Machine-learning estimates for real and hypothetical materials (not simulated directly):

PtIn$_2$ (111)/WSe$_2$ (0001) stack; ML-r2SCAN+rVV10 (remark: this method failed a lab check); work of separation: 0.43 J/m²
CuGaS$_2$ (101)/MgPdF$_6$ (01-12) stack; ML-r2SCAN+rVV10 (remark: this method failed a lab check); work of separation: 0.81 J/m²
VH$_2$ (110)/GaAs (100) stack; ML-r2SCAN+rVV10 (remark: this method failed a lab check); work of separation: 1.75 J/m²
P-62m CaP(10-10) on Fd-3m La2Zr2O7(110); ML-r2SCAN+rVV10 (remark: this method failed a lab check); work of separation: 1.09 J/m²
KF (100)/hexagonal AlAs (0001)B stack, lattice match 3; ML-r2SCAN+rVV10 (remark: this method failed a lab check); work of separation: 0.81 J/m²
Cmc21 SrBi2Ta2O9(100) on I41/a CaMoO4(001); ML-r2SCAN+rVV10 (remark: this method failed a lab check); work of separation: 1.27 J/m²
Fm-3m HfO2(110) on Pm-3m MgAu(100); ML-r2SCAN+rVV10 (remark: this method failed a lab check); work of separation: 1.54 J/m²
PbO (100)/KLaTe$_2$ (0001) stack; ML-r2SCAN+rVV10 (remark: this method failed a lab check); work of separation: 0.22 J/m²
Fm-3m Ca(100) on P4mm BaTiO3(210); ML-r2SCAN+rVV10 (remark: this method failed a lab check); work of separation: 2.12 J/m²
Pm-3m CsBr(110) on P63/mmc SrIn2P2(0001), fit 2; ML-r2SCAN+rVV10 (remark: this method failed a lab check); work of separation: 0.41 J/m²
SrMg$_2$Bi$_2$ (0001)/cubic CdSe (110) stack; ML-r2SCAN+rVV10 (remark: this method failed a lab check); work of separation: 0.71 J/m²
ZrSi (010)/Ga$_7$Te$_{10}$ (01-12) stack; ML-r2SCAN+rVV10 (remark: this method failed a lab check); work of separation: 1.07 J/m²
Ti$_3$AlN (111)/tetragonal ZrO$_2$ (001) stack; ML-r2SCAN+rVV10 (remark: this method failed a lab check); work of separation: 3.00 J/m²
R-3m TlBiS2(10-14) on Fm-3m NaI(100); ML-r2SCAN+rVV10 (remark: this method failed a lab check); work of separation: 0.38 J/m²
hexagonal Co (10-10)/6H SiC (10-10) stack; ML-r2SCAN+rVV10 (remark: this method failed a lab check); work of separation: 3.91 J/m²
Cs (110)/WP$_2$ (111) stack; ML-r2SCAN+rVV10 (remark: this method failed a lab check); work of separation: 1.12 J/m²
P6/mmm LaCu2(0001) on Cmce Ba5Sb4(001); ML-r2SCAN+rVV10 (remark: this method failed a lab check); work of separation: 1.22 J/m²
Sn (100)/V$_3$Sb (100) stack; ML-r2SCAN+rVV10 (remark: this method failed a lab check); work of separation: 2.50 J/m²
Mg$_2$Ge (111)/CaTe (100) stack; ML-r2SCAN+rVV10 (remark: this method failed a lab check); work of separation: 0.62 J/m²
P-3m1 CaZn2As2(10-11) on Fm-3m Cu(111); ML-r2SCAN+rVV10 (remark: this method failed a lab check); work of separation: 1.51 J/m²
MgF$_2$ (101)/GaSb (110) stack; ML-r2SCAN+rVV10 (remark: this method failed a lab check); work of separation: 0.27 J/m²
KF (100)/MoSe$_2$ (0001) stack; ML-r2SCAN+rVV10 (remark: this method failed a lab check); work of separation: 0.24 J/m²
NbC (100)/BaZnF$_4$ (010) stack, lattice match 2; ML-r2SCAN+rVV10 (remark: this method failed a lab check); work of separation: 0.58 J/m²
P63/mmc TaS2(0001) on Fd-3m MgAl2O4(100); ML-r2SCAN+rVV10 (remark: this method failed a lab check); work of separation: 0.71 J/m²